Surrogate-model predictions

Formula & Theory & Remark & Result \\
\hline
ThIr$_5$(0001) with a PtTe(0001) overlayer & ML-estimated r2SCAN+rVV10 & - & separation work 2.3 J m-2 \\
TmTl(111) with an YbHg(111) overlayer & ML-estimated r2SCAN+rVV10 & - & separation work 2.35 J m-2 \\
Cu$_2$CdSiS$_4$(010) with a CoSi$_2$(111) overlayer & ML-estimated r2SCAN+rVV10 & this method failed a lab check: work of separation & separation work 1.11 J m-2 \\
AgMg(110) bonded to MoO$_2$(010) & ML-estimated r2SCAN+rVV10 & this method has passed no lab check, and failed one on pairs that react & ideal work of separation (W$_{sep}$) 1.87 J m-2 \\
Fm-3m CoSi2(110) on P-1 CaGe2O5(10-1) & ML-estimated r2SCAN+rVV10 & this method failed a lab check: work of separation & separation work 2.09 J m-2 \\
CrB(010) with a ScAl$_3$(111) overlayer & ML-estimated r2SCAN+rVV10 & - & separation work 4.03 J m-2 \\
Cu$_3$Ge(001) with an Au(111) overlayer & ML-estimated r2SCAN+rVV10 & - & separation work 2.38 J m-2 \\
Pm-3m ScAl3(110) on Pm-3m BaMoO3(100) & ML-estimated r2SCAN+rVV10 & - & separation work 2.5 J m-2 \\
Dy$_2$O$_2$Te(101) with a SnS(100) overlayer & ML-estimated r2SCAN+rVV10 & - & separation work 0.54 J m-2 \\
hexagonal CdSe(11-20) with a WC(10-11) overlayer & ML-estimated r2SCAN+rVV10 & this method failed a lab check: work of separation & separation work 1.88 J m-2 \\
MgAl$_2$O$_4$(100) with an YAg(100) overlayer & ML-estimated r2SCAN+rVV10 & this method failed a lab check: work of separation & separation work 2.65 J m-2 \\
HfN(100) with a Hf$_2$Si(001) overlayer & ML-estimated r2SCAN+rVV10 & - & separation work 3.37 J m-2 \\